# Neural-network predictions for real and hypothetical materials (not calculations)

| formula | symmetry | functional | estimated band gap E_g [eV] |
|---|---|---|---|
| Co3 Ni4 Zr2 | C2/m, #12 | ML-DFT (r2SCAN) | 0.00 |
| Cu1 Ge1 K1 P2 | I-4m2, #119 | ML-DFT (r2SCAN) | 0.00 |